Q: What does ML-DFT-r2SCAN give for Zr7Ti8ZnRu4 (I4/mmm)?
A: The permittivity at 633 nm (ε2) is 25.8.

Task: estimate the ML-DFT-r2SCAN result for Ba2Bi2O5 (P4/mmm).
Answer: permittivity at 633 nm (ε2) 2.8

Q: What does ML-DFT-r2SCAN give for Y4Ni3Si (Pmm2)?
A: The permittivity at 633 nm (ε2) is 18.8.

Task: estimate the ML-DFT-r2SCAN result for Nb4GaSnC2 (P-6m2).
Answer: permittivity at 633 nm (ε2) 17.0

Task: estimate the ML-DFT-r2SCAN result for NiAu5Zn4 (P4/mmm).
Answer: permittivity at 633 nm (ε2) 12.3

Q: What does ML-DFT-r2SCAN give for Eu3Pd3Ag8 (Immm)?
A: The permittivity at 633 nm (ε2) is 13.0.

Task: estimate the ML-DFT-r2SCAN result for Mg6Au5Zn (Immm).
Answer: permittivity at 633 nm (ε2) 13.4

Task: estimate the ML-DFT-r2SCAN result for CuGe3Ir12Au2 (Ama2).
Answer: permittivity at 633 nm (ε2) 30.9

Q: What does ML-DFT-r2SCAN give for Y2MgCu (R32)?
A: The permittivity at 633 nm (ε2) is 13.9.

Q: What does ML-DFT-r2SCAN give for Sc3Si10Sn11Rh3 (Cmmm)?
A: The permittivity at 633 nm (ε2) is 30.5.

Task: estimate the ML-DFT-r2SCAN result for TiCuSbGe (P4/nmm).
Answer: permittivity at 633 nm (ε2) 24.2

Q: What does ML-DFT-r2SCAN give for La6Al17Si14 (Pmma)?
A: The permittivity at 633 nm (ε2) is 24.2.